Rough figures, taken from calculations and perturbed at random

approximate HSE06 predicts that a complex of Ti at a site normally held by Hf and the Zr-on-Hf substitution at nearest-neighbour separation in monoclinic HfO2 has a -1/-2 ionization level above the VBM of 5.35 eV.
approximate HSE06 gives the first-neighbour pair formed by the Si-on-Ga substitution and a single Cu atom replacing Ga in zinc-blende GaAs a transition level above valence band (0/-1) of 1.1 eV.
approximate HSE06 gives Zr on Sc's site next to Zr on Sc's site in bixbyite Sc2O3 a thermodynamic charge transition level (-1/-2) from the valence band of 6.09 eV.
approximate HSE06 predicts that a vacancy left by a missing N atom immediately neighbouring O on the N sublattice in Si2N2O (space group Cmc21) has a -1/-2 level relative to the VBM of 5.69 eV.
approximate HSE06 gives the nearest-neighbour configuration of one F atom in place of a host O atom and the Ti monovacancy in anatase TiO2 (remark: the host may rearrange around F_O–v_Ti(+2); the host may rearrange around F_O–v_Ti(+1)) a +2/+1 ionization level above the VBM of 0.84 eV.
approximate HSE06 predicts that a complex of Mg substituting for Si and Mg substituting for Si at nearest-neighbour separation in β-Si3N4 has a position of the -2/-3 level above the VBM of 2.43 eV.
approximate HSE06 predicts that the nearest-neighbour pair of a single N atom replacing O and interstitial F in InGaZnO4 (space group P2/m) (an ordered alloy) (remark: N_O–F_i(+2) can rearrange into a lower defect; N_O–F_i(+1) can rearrange into a lower defect; the host may rearrange around N_O–F_i(+1); N_O–F_i can rearrange into a lower defect) has a ε(+2/+1) referenced to the valence band edge of -0.09 eV.
approximate HSE06 predicts that the Zn_Ga-V_Ga complex in zinc-blende GaP (remark: Zn_Ga–v_Ga(0) can rearrange into a lower defect; the host may rearrange around Zn_Ga–v_Ga(0); Zn_Ga–v_Ga(-1) can rearrange into a lower defect; the host may rearrange around Zn_Ga–v_Ga(-1); Zn_Ga–v_Ga can rearrange into a lower defect) has a 0/-1 thermodynamic level (from VBM) of 0.34 eV.
approximate HSE06 predicts that the Mg_In-Mo_In complex in bixbyite In2O3 (remark: at or just beyond a band edge in HSE06) has a ε(+1/0) referenced to the valence band edge of 2.74 eV.
approximate HSE06 gives the first-neighbour pair formed by substitutional Zr on the Al site and the C-on-O substitution in α-Al2O3 (remark: C_O–Zr_Al(-2) is lower with its parts further apart; C_O–Zr_Al(-2) has rearranged away from the named sites; the host may rearrange around C_O–Zr_Al(-2); C_O–Zr_Al(-3) has rearranged away from the named sites; the host may rearrange around C_O–Zr_Al(-3)) a thermodynamic charge transition level (-2/-3) from the valence band of 7.99 eV.
approximate HSE06 predicts that a complex of substitutional B on the Mg site and a single Al atom replacing Mg at nearest-neighbour separation in MgO (space group Fm-3m) (remark: Al_Mg–B_Mg can rearrange into a lower defect) has a ε(+2/+1) − E_V of 5.57 eV.
approximate HSE06 gives the N_O substitutional defect in the first coordination shell of N at a site normally held by O in zircon-type ZrSiO4 (remark: N_O–N_O(+4) may not be converged; the host may rearrange around N_O–N_O(+3); the host may rearrange around N_O–N_O(+4)) a thermodynamic charge transition level (+4/+3) from the valence band of 0.77 eV.
approximate HSE06 gives Sn on Ge's site next to a vacancy of Si in SiGe, ordered as zinc blende (the real alloy is random) a -1/-2 level relative to the VBM of 0.66 eV.
approximate HSE06 predicts that Ca at an Y site paired with Zr on the Y site in cubic Y2O3 (space group Ia-3) has a position of the +1/0 level above the VBM of 1.02 eV.
approximate HSE06 gives Y at a site normally held by Hf adjacent to Sc occupying one Hf site in Hf0.5Zr0.5O2 in hafnia's polar orthorhombic form, with Hf and Zr in alternate (001) planes a location of ε(0/-2) above the valence band edge of 1.02 eV.
approximate HSE06 predicts that substitutional Hf on the Ge sublattice next to a N atom occupying an O site in α-quartz GeO2 has a thermodynamic 0/-1 level above the valence band of 3.26 eV.
approximate HSE06 gives a nearest-neighbor pair of Ta substituting for Zr and a Sc atom occupying a Zr site in monoclinic ZrO2 a ε(+1/0) above the valence band maximum of 0.24 eV.
approximate HSE06 gives one Be atom in place of a host Ga atom immediately neighbouring one Mg atom in place of a host Ga atom in wurtzite GaN a transition level above valence band (-1/-2) of 1.2 eV.
approximate HSE06 predicts that Mg on Al's site in rhombohedral LaAlO3 has a +2/+1 level, VBM-referenced of 0.15 eV.
approximate HSE06 predicts that C substituting for O as a nearest neighbour of the Cl_O substitutional defect in β-Ga2O3 (remark: C_O–Cl_O(+5) may not be converged; the host may rearrange around C_O–Cl_O(+5)) has a +5/+1 thermodynamic level (from VBM) of 1.56 eV.
approximate HSE06 predicts that a complex of a single Sc atom replacing Al and substitutional C on the N site at nearest-neighbour separation in wurtzite AlN has an energy of the 0/-1 transition above the valence band top of 2.74 eV.
approximate HSE06 predicts that a vacancy left by a missing Sn atom as a nearest neighbour of the Ta-on-Sn substitution in tetragonal rutile SnO2 (remark: Ta_Sn–v_Sn(+2) can rearrange into a lower defect; the host may rearrange around Ta_Sn–v_Sn(+2); a lower state of Ta_Sn–v_Sn(+2) may be missing; Ta_Sn–v_Sn(+1) can rearrange into a lower defect; the host may rearrange around Ta_Sn–v_Sn(+1); Ta_Sn–v_Sn can rearrange into a lower defect) has a thermodynamic +2/+1 level above the valence band of 1.39 eV.
approximate HSE06 predicts that the V_Si-V_Si complex in 4H-SiC (remark: v_Si–v_Si(0) can rearrange into a lower defect; v_Si–v_Si(-1) can rearrange into a lower defect; the host may rearrange around v_Si–v_Si(-1)) has a transition level above valence band (0/-1) of 1.57 eV.
approximate HSE06 predicts that In on Zn's site next to a vacancy of Zn in zinc-blende ZnSe has a transition level above valence band (0/-1) of 0.08 eV.